Surrogate-model predictions

Q: What does ML-predicted HSE06 give for a B_Ga-Be_Ga pair in beta-Ga2O3 (#12)?
A: The binding energy (positive if they attract) (B_Ga(+1) + Be_Ga(0) → B_Ga–Be_Ga(+1)) is 0.38 eV.